Machine-learning estimates, not calculations

Formula & Functional & Remark & Work per unit area to separate the interface into two free surfaces [J/m^2] \\
\hline
Cmcm Nb2B3(010) on Pnma SrGd2O4(100) & surrogate r2SCAN+rVV10 & this method failed a lab check: work of separation & 1.48 \\
cubic ZrC(100)/orthorhombic SrCaGe(100) & surrogate r2SCAN+rVV10 & this method failed a lab check: work of separation & 0.93 \\